crystal, theory, remark, result
cubic TaC(100)/cubic PbTe(100) Schottky contact, ML-r2SCAN+rVV10 with HSE06 band edges, this method failed a lab check, Schottky barrier height for electrons -0.5 eV
AuCa electrode on a-ZrO2, ML-DFT (r2SCAN), a learned potential made the glass, unrelaxed W_sep 2.5 J/m²